# ML estimates for possibly hypothetical materials (not calculations)

When K₂Te₂Zn (P4̄m2, No. 115) is calculated with ML-r2SCAN and r2SCAN+rVV10, the ion-clamped dielectric constant is 5.2.

When Na₅Nd₂SbTe₇ (Cmm2, No. 35) is calculated with ML-r2SCAN, the clamped-ion permittivity ε∞ computed with the r2SCAN functional is 7.9.

We ran ML-HSE06 on Ti6Bi4RuO20 (I-43d) and found that its ion-clamped dielectric constant is 5.8.

When Mg₁₄MnNiO₁₆ (Pmmm, No. 47) is calculated with ML-r2SCAN+U and HSE06, the ion-clamped dielectric constant is 3.2.

When MgC20N2F28 (P-1) is calculated with ML-r2SCAN, the clamped-ion permittivity ε∞ computed with the r2SCAN functional is 2.2.

We ran ML-r2SCAN+U and HSE06 on Sr2NiF6 (P42/mnm) and found that its ion-clamped dielectric constant is 2.1.

When Cl₆NaTl₅ (C2/m, No. 12) is calculated with ML-HSE06, on the structure from r2SCAN+rVV10, the high-frequency dielectric constant (HSE06) is 3.9.

We ran ML-HSE06 on IrPTe (P2₁3, No. 198) and found that its ion-clamped dielectric constant is 15.

We ran ML-r2SCAN on GeHgIn₂P₅Zn (P1̄, No. 2) and found that its clamped-ion permittivity ε∞ computed with the r2SCAN functional is 12.

When Ag2ZnTiTe4 (I-42m) is calculated with ML-r2SCAN and HSE06, the ion-clamped dielectric constant is 9.

When O₆Si₂SnZn (Pmm2, No. 25) is calculated with ML-r2SCAN, the ion-clamped dielectric constant is 3.2.

When Ac4Be3O9 (R32) is calculated with ML-r2SCAN, the ion-clamped dielectric constant is 3.8.

We ran ML-r2SCANh on Sr2CaSi2O7 (P-421m) and found that its ion-clamped dielectric constant is 2.7.

We ran ML-r2SCAN on Mg₄NaP₃ (R3̄m, No. 166) and found that its ion-clamped dielectric constant is 6.6.

We ran ML-r2SCAN and HSE06 on As₂MoO₉S (Pc, No. 7) and found that its ion-clamped dielectric constant is 3.3.

When CrMgO₁₀TiV₃ (P4/mbm, No. 127) is calculated with ML-HSE06, the ion-clamped dielectric constant is 5.8.

When NbO₁₀ScTi₂Zn₂ (Pbcm, No. 57) is calculated with ML-HSE06, the ion-clamped dielectric constant is 4.4.

When Li3OCl (P63/mmc) is calculated with ML-r2SCAN, the clamped-ion permittivity ε∞ computed with the r2SCAN functional is 2.7.

We ran ML-HSE06, on the structure from r2SCAN on InNa₃O₈V₂ (Pnnm, No. 58) and found that its ion-clamped dielectric constant is 3.1.

When Ga₅Sb₃Te₃ (Pmm2, No. 25) is calculated with ML-r2SCANh, the ion-clamped dielectric constant is 11.

We ran ML-HSE06 on Bi2SeO6 (P21/c) and found that its ion-clamped dielectric constant is 4.2.

When BaGeP₃Sr₂ (Pm, No. 6) is calculated with ML-HSE06, the ion-clamped dielectric constant is 8.0.

We ran ML-r2SCAN+U and HSE06 on FeO₆Sc₂Sn (P1, No. 1) and found that its ion-clamped dielectric constant is 4.1.

We ran ML-HSE06 on Mn₂S₆Ti (C2/m, No. 12) and found that its ion-clamped dielectric constant is 13.

We ran ML-r2SCAN on ClO₁₀P₂Pr₅ (C2/m, No. 12) and found that its ion-clamped dielectric constant is 3.9.

We ran ML-r2SCAN on AgO₂Pt (P2/m, No. 10) and found that its clamped-ion permittivity ε∞ computed with the r2SCAN functional is 10.

We ran ML-r2SCAN+U and HSE06 on AlAuNiO₄ (P2₁, No. 4) and found that its ion-clamped dielectric constant is 4.9.

We ran ML-HSEsol on BaP₃SnY (Cmcm, No. 63) and found that its ion-clamped dielectric constant is 9.

When Al₂AuCuSe₄ (I4̄, No. 82) is calculated with ML-r2SCAN and r2SCAN+rVV10, the ion-clamped dielectric constant is 7.7.

When I₂OTa (C2/m, No. 12) is calculated with ML-r2SCAN, the clamped-ion permittivity ε∞ computed with the r2SCAN functional is 6.6.

When As₃BrHg₂ (C2/c, No. 15) is calculated with ML-HSE06, the ion-clamped dielectric constant is 11.

When BeF₄Yb (P2₁/c, No. 14) is calculated with ML-HSE06, the ion-clamped dielectric constant is 2.3.